formula	space group	functional	remark	result
YCuAl₂	Cmcm	ML-r2SCAN	-	Debye velocity 3.91 km s⁻¹
AgBi₂SbO₂Se₂	P-4m2	ML-r2SCAN shifted to the HSE06 gap + spin-orbit coupling	-	refractive index perpendicular to the c axis at 589 nm 4.31
a-Zr-Si-O-N (cation ratio Zr:Si = 51:49, N/(N+O) = 0.26)	-	ML-r2SCAN+rVV10	a learned potential made the glass	avg. CN of cations 5.07
Ca₃Al₈	C2/m	ML-r2SCAN	-	fraction of incident sunlight absorbed by an opaque specimen 36.4 %